compound & method & maximum piezoelectric energy-harvesting figure of merit (FOM) [GPa] \\
\hline
chalcopyrite AgGaTe2 & ML-r2SCAN+rVV10 and r2SCAN & 0.12 \\